YMnTe3 in P21/m | ML-r²SCAN+rVV10 | formation energy from the elements -1.02 eV per atom